ML estimates for possibly hypothetical materials:

formula; space group; case; functional; remark; result
Si1−xGex (x = 0.125)/Si1−xGex (x = 0.4375) interface (substrate: In0.6875Ga0.3125P(001)); -; -; ML-HSE06 + SOC; this method failed a lab check; ΔEv (Si0.875Ge0.125 relative to Si0.5625Ge0.4375) -0.16 eV
Cu2HfGe; Fm-3m; (1 1 0) surface plane; ML-r2SCAN meta-GGA; -; work function Φ 4.54 eV
Ta; I4/mmm; dilute Ni solute; ML-r2SCAN meta-GGA; -; solution energy relative to the elemental solute 0.15 eV
ZnGa2Se4; I-4; (100) surface; an ML model of the study of adsorption in HSE06+D4 (starting from r2SCAN+rVV10's structures); -; energy change on oxygen adsorption using the HSE06 hybrid functional with Grimme's D4 dispersion 1.80 eV
amorphous 31.6Y2O3-60.5SiO2-7.9TiO2 (mol%); -; -; ML-r2SCAN meta-GGA; a learned potential made the glass; energy of formation (E_form) -3.37 eV per atom
ordered Ba0.5Sr0.5As3; R-3m; -; ML-r2SCAN+rVV10; -; ħω_p 2.28 eV
P212121 BaSiO3(001) on R-3m NaTmS2(10-14), fit 2; -; -; ML-r2SCAN+rVV10 with HSE06 band edges; 4f levels left out; ΔEv (BaSiO3 relative to NaTmS2) -2.23 eV
PbCl2 (001) on a SrH2 (100) substrate, coincidence cell 2; -; -; ML-r2SCAN+rVV10 with HSE06 band edges; -; ΔEv (PbCl2 relative to SrH2) -1.51 eV
Sc2MgPt; P4/mmm; (1 1 0) surface plane; ML-r2SCAN meta-GGA; -; surface energy σ 1.18 J/m^2
MgSc2HfTe6; P-31m; -; ML-r2SCAN meta-GGA; -; estimated energy gap 0.62 eV
amorphous Al17Ba16Se67; -; -; ML-r2SCAN+rVV10; a learned potential made the glass; E 23.0 GPa
Zr4RuBi2; I4/mcm; -; ML-r2SCAN meta-GGA; -; ħω_p 1.91 eV